Surrogate-model predictions for known or invented materials.

In₀.₉₃₇₅Ga₀.₀₆₂₅As₀.₈₁₂₅Sb₀.₁₈₇₅/indium phosphide heterostructure grown on GaSb(001) by ML-HSE06 + spin-orbit coupling (remark: this method failed a lab check) => valence band offset Ev(In₀.₉₃₇₅Ga₀.₀₆₂₅As₀.₈₁₂₅Sb₀.₁₈₇₅) − Ev(InP) 0.42 eV
CdS0.4375Se0.5625/ZnS0.6875Se0.3125 on ZnS0.6875Se0.3125(001) by ML-HSE06 + spin-orbit coupling (remark: this method failed a lab check) => valence band offset Ev(CdS₀.₄₃₇₅Se₀.₅₆₂₅) − Ev(ZnS₀.₆₈₇₅Se₀.₃₁₂₅) 0.39 eV
In0.0625Ga0.9375P/AlAs0.5625P0.4375 on GaP(110) by ML-HSE06 + spin-orbit coupling (remark: this method failed a lab check) => valence band offset Ev(In₀.₀₆₂₅Ga₀.₉₃₇₅P) − Ev(AlAs₀.₅₆₂₅P₀.₄₃₇₅) 0.14 eV
MgSTe (12.5% Te)/In₀.₉₃₇₅Ga₀.₀₆₂₅As₀.₆₂₅P₀.₃₇₅ heterostructure grown on GaAs(001) by ML-HSE06 + spin-orbit coupling (remark: this method failed a lab check) => valence band offset Ev(MgS₀.₈₇₅Te₀.₁₂₅) − Ev(In₀.₉₃₇₅Ga₀.₀₆₂₅As₀.₆₂₅P₀.₃₇₅) -1.56 eV
GaAsP (62.5% P)/Al₀.₈₇₅Ga₀.₁₂₅As₀.₇₅P₀.₂₅ heterostructure grown on GaAs₀.₇₅P₀.₂₅(001) by ML-HSE06 + spin-orbit coupling (remark: this method failed a lab check) => valence band offset Ev(GaAs₀.₃₇₅P₀.₆₂₅) − Ev(Al₀.₈₇₅Ga₀.₁₂₅As₀.₇₅P₀.₂₅) 0.38 eV
AlGaSb (62.5% Al)/aluminum antimonide heterostructure grown on GaSb(110) by ML-HSE06 + spin-orbit coupling (remark: this method failed a lab check) => valence band offset Ev(Al₀.₆₂₅Ga₀.₃₇₅Sb) − Ev(AlSb) 0.17 eV
Zn₀.₃₇₅Mg₀.₆₂₅S₀.₄₃₇₅Te₀.₅₆₂₅/In₀.₇₅Ga₀.₂₅As₀.₄₃₇₅Sb₀.₅₆₂₅ heterostructure grown on GaSb(001) by ML-HSE06 + spin-orbit coupling (remark: this method failed a lab check) => valence band offset Ev(Zn₀.₃₇₅Mg₀.₆₂₅S₀.₄₃₇₅Te₀.₅₆₂₅) − Ev(In₀.₇₅Ga₀.₂₅As₀.₄₃₇₅Sb₀.₅₆₂₅) -1.20 eV
InAlSb (18.75% In)/indium phosphide heterostructure grown on InAs₀.₇₅P₀.₂₅(110) by ML-HSE06 + spin-orbit coupling (remark: this method failed a lab check) => valence band offset Ev(In₀.₁₈₇₅Al₀.₈₁₂₅Sb) − Ev(InP) 0.82 eV
gallium antimonide/GaAsSb (43.75% Sb) heterostructure grown on GaAs(001) by ML-HSE06 + spin-orbit coupling (remark: this method failed a lab check) => valence band offset Ev(GaSb) − Ev(GaAs₀.₅₆₂₅Sb₀.₄₃₇₅) 0.56 eV
SiGe (68.75% Ge)/SiGe (15.625% Ge) heterostructure grown on Si₀.₅Ge₀.₅(001) by ML-HSE06 + spin-orbit coupling (remark: this method failed a lab check) => valence band offset Ev(Si₀.₃₁₂₅Ge₀.₆₈₇₅) − Ev(Si₀.₈₄₃₇₅Ge₀.₁₅₆₂₅) 0.39 eV
AlGaSb (18.75% Al)/CdMgS (68.75% Cd) heterostructure grown on Zn₀.₄₃₇₅Cd₀.₅₆₂₅Se(001) by ML-HSE06 + spin-orbit coupling (remark: this method failed a lab check) => valence band offset Ev(Al₀.₁₈₇₅Ga₀.₈₁₂₅Sb) − Ev(Cd₀.₆₈₇₅Mg₀.₃₁₂₅S) 2.33 eV
GaAsSb (56.25% Sb)/In₀.₂₅Al₀.₀₆₂₅Ga₀.₆₈₇₅As heterostructure grown on AlAs(001) by ML-HSE06 + spin-orbit coupling (remark: this method failed a lab check) => valence band offset Ev(GaAs₀.₄₃₇₅Sb₀.₅₆₂₅) − Ev(In₀.₂₅Al₀.₀₆₂₅Ga₀.₆₈₇₅As) 0.65 eV
CdSe0.6875Te0.3125/In0.1875Al0.0625Ga0.75Sb on ZnTe(001) by ML-HSE06 + spin-orbit coupling (remark: this method failed a lab check) => valence band offset Ev(CdSe₀.₆₈₇₅Te₀.₃₁₂₅) − Ev(In₀.₁₈₇₅Al₀.₀₆₂₅Ga₀.₇₅Sb) -1.07 eV
InGaP (87.5% In)/MgSSe (31.25% Se) heterostructure grown on AlP(001) by ML-HSE06 + spin-orbit coupling (remark: this method failed a lab check) => valence band offset Ev(In₀.₈₇₅Ga₀.₁₂₅P) − Ev(MgS₀.₆₈₇₅Se₀.₃₁₂₅) 1.75 eV
AlAsSb (18.75% Sb)/ZnCdSe (50% Zn) heterostructure grown on Sn(110) by ML-HSE06 + spin-orbit coupling (remark: this method failed a lab check) => valence band offset Ev(AlAs₀.₈₁₂₅Sb₀.₁₈₇₅) − Ev(Zn₀.₅Cd₀.₅Se) 0.82 eV
In0.125Al0.875As0.0625P0.9375/Hg0.625Zn0.375Se on GaAs(001) by ML-HSE06 + spin-orbit coupling (remark: this method failed a lab check) => valence band offset Ev(In₀.₁₂₅Al₀.₈₇₅As₀.₀₆₂₅P₀.₉₃₇₅) − Ev(Hg₀.₆₂₅Zn₀.₃₇₅Se) -0.51 eV
Hg₀.₆₈₇₅Zn₀.₃₁₂₅S₀.₀₆₂₅Te₀.₉₃₇₅/magnesium telluride heterostructure grown on CdSe(001) by ML-HSE06 + spin-orbit coupling (remark: this method failed a lab check) => valence band offset Ev(Hg₀.₆₈₇₅Zn₀.₃₁₂₅S₀.₀₆₂₅Te₀.₉₃₇₅) − Ev(MgTe) 1.01 eV
In₀.₃₇₅Ga₀.₆₂₅As₀.₁₂₅Sb₀.₈₇₅/magnesium selenide heterostructure grown on GaAs(001) by ML-HSE06 + spin-orbit coupling (remark: this method failed a lab check) => valence band offset Ev(In₀.₃₇₅Ga₀.₆₂₅As₀.₁₂₅Sb₀.₈₇₅) − Ev(MgSe) 2.54 eV
GaAsSb (50% Sb)/Al₀.₃₇₅Ga₀.₆₂₅As₀.₃₁₂₅Sb₀.₆₈₇₅ heterostructure grown on InP(001) by ML-HSE06 + spin-orbit coupling (remark: this method failed a lab check) => valence band offset Ev(GaAs₀.₅Sb₀.₅) − Ev(Al₀.₃₇₅Ga₀.₆₂₅As₀.₃₁₂₅Sb₀.₆₈₇₅) -0.04 eV
MgZnO (18.75% Mg)/AlGaN (25% Al) heterostructure grown on Al₀.₁₈₇₅Ga₀.₈₁₂₅N(0001) by ML-HSE06 + spin-orbit coupling (remark: this method failed a lab check) => valence band offset Ev(Mg₀.₁₈₇₅Zn₀.₈₁₂₅O) − Ev(Al₀.₂₅Ga₀.₇₅N) 0.13 eV
InGaAs (18.75% In)/AlGaAs (87.5% Al) heterostructure grown on InAs(001) by ML-HSE06 + spin-orbit coupling (remark: this method failed a lab check) => valence band offset Ev(In₀.₁₈₇₅Ga₀.₈₁₂₅As) − Ev(Al₀.₈₇₅Ga₀.₁₂₅As) 0.40 eV
InAlAs (68.75% In)/In₀.₄₃₇₅Al₀.₄₃₇₅Ga₀.₁₂₅As₀.₃₁₂₅P₀.₆₈₇₅ heterostructure grown on InP(001) by ML-HSE06 + spin-orbit coupling (remark: this method failed a lab check) => valence band offset Ev(In₀.₆₈₇₅Al₀.₃₁₂₅As) − Ev(In₀.₄₃₇₅Al₀.₄₃₇₅Ga₀.₁₂₅As₀.₃₁₂₅P₀.₆₈₇₅) 0.27 eV
In₀.₁₈₇₅Ga₀.₈₁₂₅As₀.₂₅Sb₀.₇₅/InAlAs (25% In) heterostructure grown on In₀.₇₅Al₀.₂₅As(001) by ML-HSE06 + spin-orbit coupling (remark: this method failed a lab check) => valence band offset Ev(In₀.₁₈₇₅Ga₀.₈₁₂₅As₀.₂₅Sb₀.₇₅) − Ev(In₀.₂₅Al₀.₇₅As) 0.87 eV
In₀.₁₂₅Al₀.₅Ga₀.₃₇₅P/InGaP (93.75% In) heterostructure grown on InP(001) by ML-HSE06 + spin-orbit coupling (remark: this method failed a lab check) => valence band offset Ev(In₀.₁₂₅Al₀.₅Ga₀.₃₇₅P) − Ev(In₀.₉₃₇₅Ga₀.₀₆₂₅P) 0.09 eV